Estimated by a model fitted to DFT

Pnma CoB(001) on I41/amd MoB(001) | surrogate r²SCAN+rVV10 | work of separation 4.87 J/m²
orthorhombic ScGe₂(010)/cubic Fe₃O₄(100) interface | surrogate r²SCAN+rVV10 | work of separation 2.32 J/m²
trigonal MgBe₂N₂(0001)/β-Mg₂Si(111) interface | surrogate r²SCAN+rVV10 | work of separation 0.55 J/m²
face-centered cubic Ni(100)/orthorhombic Mo₂C(111) interface | surrogate r²SCAN+rVV10 | work of separation 4.31 J/m²
cubic ScPd₃(100)/cubic YSb(100) interface | surrogate r²SCAN+rVV10 | work of separation 2.34 J/m²
cubic LaSn₃(111)/trigonal Ni₂In₃(0001) interface | surrogate r²SCAN+rVV10 | work of separation 1.56 J/m²
L21 Co₂MnSn(110)/cubic RuAl(110) interface | surrogate r²SCAN+rVV10 | work of separation 4.83 J/m²
Pd(001)/ThO₂(111) (fluorite structure) interface | surrogate r²SCAN+rVV10 (remark: this method failed a lab check: a work of adhesion's change between two substrates) | work of separation 1.37 J/m²
trigonal Co₂AlSi₂(0001)/hexagonal Mg(0001) interface | surrogate r²SCAN+rVV10 | work of separation 2.01 J/m²
Im-3m Li(100) on P63/mmc Sr(10-10) | surrogate r²SCAN+rVV10 | work of separation 0.77 J/m²
Fm-3m KF(100) on I4/mmm Rb2HgO2(001) | surrogate r²SCAN+rVV10 | work of separation 0.18 J/m²
orthorhombic Y₄C₅(100)/L21 Co₂FeSi(110) interface | surrogate r²SCAN+rVV10 | work of separation 2.04 J/m²
cubic LaZn(110)/α-Th(100) interface | surrogate r²SCAN+rVV10 | work of separation 1.84 J/m²
hexagonal Nb₃Se₄(101̄0)/α-Pt₂Si(100) interface | surrogate r²SCAN+rVV10 | work of separation 1.61 J/m²
rhombohedral PdCoO₂(011̄2)/tetragonal CdAs₂(100) interface | surrogate r²SCAN+rVV10 (remark: this method failed a lab check: work of separation) | work of separation 0.98 J/m²
trigonal CaO₂H₂(0001)/hexagonal LiO(101̄2) interface | surrogate r²SCAN+rVV10 | work of separation 0.85 J/m²
tetragonal CoPt(101)/orthorhombic Pt₂Ge₃(201) interface | surrogate r²SCAN+rVV10 | work of separation 3.05 J/m²
tetragonal TiGa₃(001)/cubic Nb₃Pt(111) interface | surrogate r²SCAN+rVV10 | work of separation 3.55 J/m²
orthorhombic PdSi(111)/hexagonal WSe₂(0001) interface | surrogate r²SCAN+rVV10 (remark: this method failed a lab check: work of separation) | work of separation 0.67 J/m²
MAX-phase Ti₂AlN(0001)/cubic Rb₃AuO(110) interface | surrogate r²SCAN+rVV10 (remark: this method failed a lab check: work of separation) | work of separation 1.05 J/m²
P63/mmc Sm(0001) on P21/m PbTi3O7(001) | surrogate r²SCAN+rVV10 (remark: this method failed a lab check: work of separation) | work of separation 2.97 J/m²
P6/mmm YCo5(11-21) on Pmmn TaNi3(010) | surrogate r²SCAN+rVV10 | work of separation 4.77 J/m²
hexagonal Hf(0001)/β′-NbRu(110) interface | surrogate r²SCAN+rVV10 | work of separation 4.68 J/m²
Fd-3m NdPt2(110) on Pnma LaScO3(100) | surrogate r²SCAN+rVV10 (remark: this method failed a lab check: work of separation) | work of separation 1.75 J/m²
hexagonal Ti₂AlC(0001)/cubic LaSe(100) interface | surrogate r²SCAN+rVV10 | work of separation 2.01 J/m²
tetragonal Co₂B(211)/L10 NbIr(100) interface | surrogate r²SCAN+rVV10 | work of separation 4.55 J/m²
cubic HoTe(100)/cubic CdS(110) interface | surrogate r²SCAN+rVV10 (remark: this method failed a lab check: work of separation) | work of separation 0.76 J/m²
Fm-3m Pt(110) on Fm-3m CdF2(110) | surrogate r²SCAN+rVV10 (remark: this method failed a lab check: work of separation) | work of separation 1.1 J/m²
cubic ZrRu(111)/cubic GaAs(111)B interface | surrogate r²SCAN+rVV10 (remark: this method failed a lab check: work of separation) | work of separation 3.35 J/m²
Fm-3m CoSi2(111) on C2/c Ta6S(001) | surrogate r²SCAN+rVV10 | work of separation 4.13 J/m²
orthorhombic CuTe(001)/zircon-type ZrSiO₄(100) interface | surrogate r²SCAN+rVV10 (remark: this method failed a lab check: work of separation) | work of separation 0.28 J/m²
P42/mnm RuO2(101) on Pm-3m ZrRu(110) | surrogate r²SCAN+rVV10 | work of separation 4.2 J/m²